Machine-learning estimates, not calculations

When fcc Co(100) grown on tetragonal Zr$_{3}$Ge(100) is calculated with estimated r²SCAN+rVV10, the work of separation is 3.79 J/m2. We ran estimated r²SCAN+rVV10 on the interface between Au(001) and Si-terminated Mo$_{3}$Si(110) (remark: this method has passed no lab check, and failed one on pairs that react) and found that its work of separation is 2.62 J/m2. We ran estimated r²SCAN+rVV10 on trigonal Ta$_{2}$C(0001) grown on orthorhombic NiSi(011) and found that its work of separation is 4.92 J/m2. We ran estimated r²SCAN+rVV10 on cubic Pd$_{3}$Sn(110) grown on PbFCl-type NdOCl(001) (remark: this method failed a lab check: work of separation) and found that its work of separation is 0.61 J/m2. When the interface between Zn(0001) and Pt-terminated PtCoO$_{2}$(0001) is calculated with estimated r²SCAN+rVV10 (remark: this method has passed no lab check, and failed one on pairs that react), the work of separation is 3.96 J/m2. When hexagonal NiAs(10$\bar{1}$1) grown on cubic RuS$_{2}$(100) is calculated with estimated r²SCAN+rVV10 (remark: this method failed a lab check: work of separation), the work of separation is 1.52 J/m2. When fcc Cu(100) grown on cubic Ta$_{3}$Al$_{2}$C(100) is calculated with estimated r²SCAN+rVV10, the work of separation is 3.6 J/m2. When Pm-3n Nb3Au(100) on P4/nmm WO3(001) is calculated with estimated r²SCAN+rVV10 (remark: this method failed a lab check: work of separation), the work of separation is 3 J/m2. When tetragonal YSi$_{2}$(001) grown on fluorite CaF$_{2}$(111) is calculated with estimated r²SCAN+rVV10 (remark: this method failed a lab check: work of separation), the work of separation is 0.39 J/m2. When fcc Au(100) grown on rhombohedral AgInO$_{2}$(01$\bar{1}$2) is calculated with estimated r²SCAN+rVV10 (remark: this method failed a lab check: work of separation), the work of separation is 1.26 J/m2. When Im-3m Ta(110) on Fm-3m GeTe(111) is calculated with estimated r²SCAN+rVV10 (remark: this method failed a lab check: work of separation), the work of separation is 2.96 J/m2. When cubic LaPd$_{3}$(110) grown on α2-Ti$_{3}$Al(20$\bar{2}$1) is calculated with estimated r²SCAN+rVV10, the work of separation is 3.81 J/m2. When I-4 Zr3Te(100) on Pnma CaZrO3(010) is calculated with estimated r²SCAN+rVV10 (remark: this method failed a lab check: work of separation), the work of separation is 2.26 J/m2. When cubic Ir(100) grown on γ′-Cu$_{3}$Al(021) is calculated with estimated r²SCAN+rVV10, the work of separation is 4.88 J/m2. When Pm-3m YMg(100) on Pm-3m TbHg(100) is calculated with estimated r²SCAN+rVV10, the work of separation is 2.74 J/m2. When rhombohedral As(0001) grown on orthorhombic KAuO$_{2}$(011) is calculated with estimated r²SCAN+rVV10 (remark: this method failed a lab check: work of separation), the work of separation is 0.41 J/m2. When monoclinic ZnSiO$_{3}$(100) grown on cubic C(111) is calculated with estimated r²SCAN+rVV10, the work of separation is 1.47 J/m2. When the interface between Ir(111) and NbB(111) is calculated with estimated r²SCAN+rVV10 (remark: this method has passed no lab check, and failed one on pairs that react), the work of separation is 5.19 J/m2. We ran estimated r²SCAN+rVV10 on P4/mbm V3B2(110) on P63/mmc Be(10-11) and found that its work of separation is 4.42 J/m2. We ran estimated r²SCAN+rVV10 on monoclinic TiO(001) grown on α-CdP$_{2}$(110) (remark: this method failed a lab check: work of separation) and found that its work of separation is 1.57 J/m2. When orthorhombic Nb$_{2}$B$_{3}$(010) grown on hexagonal C(0001) is calculated with estimated r²SCAN+rVV10, the work of separation is 1.29 J/m2. When tetragonal SnO(001) grown on orthorhombic CaZrO$_{3}$(100) is calculated with estimated r²SCAN+rVV10, the work of separation is 0.46 J/m2. We ran estimated r²SCAN+rVV10 on orthorhombic Mo$_{2}$C(010) grown on orthorhombic YFeO$_{3}$(110) (remark: this method failed a lab check: work of separation) and found that its work of separation is 2.56 J/m2. We ran estimated r²SCAN+rVV10 on orthorhombic YSi(111) grown on trigonal Te(10$\bar{1}$0) (remark: this method failed a lab check: work of separation) and found that its work of separation is 1.41 J/m2.